Compound & Symmetry & System & Method & Remark & Result \\
\hline
ω-titanium & - & dilute Ge solute & ML-r²SCAN & - & heat of solution with respect to the pure elemental solute -1.34 eV \\
PdPt3Al4 & R3 & (10-17) surface & ML-RPBE & - & adsorption energy of atomic sulfur at the GGA-RPBE level -1.16 eV \\
Cu2H17C25BrN8 & Cc & - & ML-r²SCAN+rVV10 & - & rigidity modulus 6.6 GPa \\
Re$_3$Ir & P6$_3$/mmc & - & ML-r²SCAN & - & intraband plasma frequency 5.90 eV \\
β-Al$_{0.5}$In$_{0.25}$Ga$_{1.25}$O$_3$/β-Al$_{0.75}$Ga$_{1.25}$O$_3$ heterojunction, (−201) orientation, at the in-plane lattice constant of β-In$_{0.25}$Ga$_{1.75}$O$_3$ & - & - & an ML model of a dielectric-dependent hybrid + spin-orbit coupling & this method failed a lab check & valence band offset (β-Al$_{0.5}$In$_{0.25}$Ga$_{1.25}$O$_3$ relative to β-Al$_{0.75}$Ga$_{1.25}$O$_3$) 0.19 eV \\
Hg4SiO4 & P-1 & - & ML-r²SCAN+rVV10 & - & effective hole mass 0.93 m0 \\
Be3W on amorphous ZrO2 & - & - & ML-r²SCAN & a learned potential made the glass; this method failed a lab check & effective workfunction Φ$_{eff}$ 3.82 eV \\
YThAsS & Pnma & - & ML-r²SCAN+rVV10 & - & rigidity modulus 54 GPa \\
DyAgAs & P-62m & - & ML-r²SCAN & - & intraband plasma frequency 2.22 eV \\
Sr$_3$Fe$_4$V$_6$O$_{24}$ & P-1 & - & ML-r²SCAN+U & - & B$_0$ 76 GPa \\
Y$_2$Ni$_3$RuGe$_4$ & P-4m2 & - & ML-r²SCAN & - & predicted E$_g$ 0.00 eV \\
Ce$_6$MgNb$_2$N$_{11}$ & R3m & - & ML-r²SCAN & - & E$_{form}$ -1.50 eV atom⁻¹ \\
a-SiO$_2$/a-HfO$_2$ interface with Li–In oxide interlayer (cation ratio 75:25) & - & - & ML-r²SCAN & a learned potential made the glass; this method failed a lab check; the HfO2 is largely crystalline & threshold voltage shift -0.760 V \\
CaYBiSe$_4$ & P-3 & Ge replacing Ca (GeCa) & ML-HSE06 & further charges may be stable & donor level (+/0) above E$_v$ 0.36 eV \\
α-W(100) grown on LaRh$_2$(100) & - & - & ML-r²SCAN+rVV10 & this method failed a lab check & interface separation energy 4.83 J m⁻² \\
TiTe on top of AlN(000-1) & - & - & ML-r²SCAN with HSE06 band edges & this method failed a lab check & E$_c$ − E$_F$ at the interface 1.80 eV \\